Estimated by a model fitted to DFT

We ran ML-estimated HSE06 on the N-on-Si substitution in the first coordination shell of substitutional B on the Si site in 4H-SiC (remark: shallow levels aren't counted) and found that its location of ε(+1/0) above the valence band edge is 0.01 eV.

When interstitial O in the first coordination shell of Zn on the La sublattice in A-La2O3 is calculated with ML-predicted HSE06 (remark: shallow levels aren't counted), the transition level above valence band (+2/+1) is 0.71 eV.

We ran estimated HSE06 on Re substituting for Si beside C replacing an O atom in quartz (SiO2) (P3221) (remark: shallow levels aren't counted) and found that its E(+4/+2) − E_VBM is 0.33 eV.

When the Cl_i-Mn_i pair in cubic diamond (C) is calculated with ML-predicted HSE06 (remark: shallow levels aren't counted), the location of ε(0/-1) above the valence band edge is 5.25 eV.

We ran surrogate HSE06 on a complex of the S-on-Ge substitution and a single C interstitial at nearest-neighbour separation in germanium (remark: shallow levels aren't counted) and found that its +1/0 ionization level above the VBM is 0.01 eV.

When Ge at a site normally held by Zn directly beside Cu on the Zn sublattice in zinc-blende ZnTe is calculated with ML-estimated HSE06 (remark: shallow levels aren't counted), the +1/-1 level, VBM-referenced is 1.15 eV.

We ran estimated HSE06 on a complex of a Ga atom occupying an Al site and Li on the Al site in theta-Al2O3 (remark: shallow levels aren't counted) and found that its -1/-2 level relative to the VBM is 1.59 eV.

We ran ML-HSE06 on K on Hf's site next to interstitial Cu in monoclinic HfO2 (remark: shallow levels aren't counted) and found that its thermodynamic -2/-4 level above the valence band is 5.38 eV.

We ran ML-predicted HSE06 on Ni occupying one Al site and the As_N substitutional defect on neighbouring sites in wurtzite AlN (remark: shallow levels aren't counted) and found that its position of the +4/+3 level above the VBM is 0.07 eV.

When the nearest-neighbour configuration of a single F interstitial and As substituting for Mg in rock-salt MgO is calculated with ML-HSE06 (remark: shallow levels aren't counted), the 0/-2 level relative to the VBM is 5.32 eV.

We ran estimated HSE06 on a nitrogen atom at an interstitial site beside a fluorine interstitial in zinc-blende ZnS (remark: shallow levels aren't counted) and found that its thermodynamic charge transition level (-1/-2) from the valence band is 2.01 eV.

We ran ML-HSE06 on the 1NN complex of Cu substituting for Zr with the N interstitial in monoclinic ZrO2 (P21/c) (remark: shallow levels aren't counted) and found that its +1/0 thermodynamic level (from VBM) is 1.63 eV.

We ran ML-estimated HSE06 on a nearest-neighbor pair of N substituting for O and C in place of one O atom in alpha-BeO (remark: shallow levels aren't counted) and found that its location of ε(+1/0) above the valence band edge is 3.74 eV.

When a vacancy on the O sublattice with substitutional Mo on the Ge site as its nearest neighbour in tetragonal GeO2 is calculated with ML-HSE06 (remark: shallow levels aren't counted), the E(+4/+2) − E_VBM is 1.3 eV.

When the Ag_Cd-Li_Cd complex in zinc-blende CdTe is calculated with estimated HSE06 (remark: shallow levels aren't counted), the transition level above valence band (-1/-2) is 0.51 eV.

We ran ML-HSE06 on the nearest-neighbour pair of a single F atom replacing O and Fe substituting for Si in Si2N2O (Cmc21) (remark: shallow levels aren't counted) and found that its 0/-1 level relative to the VBM is 3.62 eV.

We ran ML-estimated HSE06 on La on B's site next to a vacancy of B in h-BN (P63/mmc) (remark: shallow levels aren't counted) and found that its thermodynamic -1/-2 level above the valence band is 4.03 eV.

We ran estimated HSE06 on P on O's site next to interstitial C in β-Ga2O3 (C2/m) (remark: shallow levels aren't counted) and found that its 0/-1 thermodynamic level (from VBM) is 3.7 eV.

When a complex of O occupying one Si site and interstitial Co at nearest-neighbour separation in diamond cubic Si (Fd-3m) is calculated with ML-predicted HSE06 (remark: shallow levels aren't counted), the thermodynamic +1/0 level above the valence band is 0.61 eV.

When the Ni_Ce-Sn_Ce pair in fluorite CeO2 is calculated with estimated HSE06 (remark: shallow levels aren't counted), the location of ε(-2/-3) above the valence band edge is 3.35 eV.

When Sn on Y's site next to interstitial Na in bixbyite Y2O3 is calculated with ML-HSE06 (remark: shallow levels aren't counted), the -1/-2 charge-state transition energy above the VBM is 5.19 eV.

When the Mo_Sn-Nb_Sn complex in rutile SnO2 (P42/mnm) is calculated with ML-HSE06 (remark: shallow levels aren't counted), the ε(+2/+1) − E_V is 2.23 eV.

When a vacancy of Ga next to a vacancy of Ga in crystalline InGaZnO4, with Ga and Zn ordered in rows is calculated with ML-estimated HSE06 (remark: shallow levels aren't counted), the transition level above valence band (-2/-3) is 1.99 eV.

When the Lu_Al substitutional defect directly beside an extra Cu atom between lattice sites in zinc-blende AlAs is calculated with ML-estimated HSE06 (remark: shallow levels aren't counted), the location of ε(+1/-1) above the valence band edge is 1.91 eV.

We ran ML-estimated HSE06 on a complex of the N interstitial and W at a site normally held by Hf at nearest-neighbour separation in HfZrO4 (Pc) (an ordered alloy) (remark: shallow levels aren't counted) and found that its -1/-2 level, VBM-referenced is 4.85 eV.

When In on B's site next to interstitial C in c-BAs is calculated with estimated HSE06 (remark: shallow levels aren't counted), the +2/0 level relative to the VBM is 0.2 eV.

We ran ML-estimated HSE06 on C substituting for S in the first coordination shell of Mg on the Mo sublattice in molybdenite (MoS2) (P63/mmc) (remark: shallow levels aren't counted) and found that its location of ε(0/-1) above the valence band edge is 0.67 eV.

When Cd at a site normally held by Al and Ag occupying one La site side by side in rhombohedral LaAlO3 is calculated with ML-HSE06 (remark: shallow levels aren't counted), the +1/0 level, VBM-referenced is 0.4 eV.

We ran surrogate HSE06 on Sr on In's site next to Ti on In's site in bixbyite In2O3 (Ia-3) (remark: shallow levels aren't counted) and found that its transition level above valence band (+2/+1) is 0.13 eV.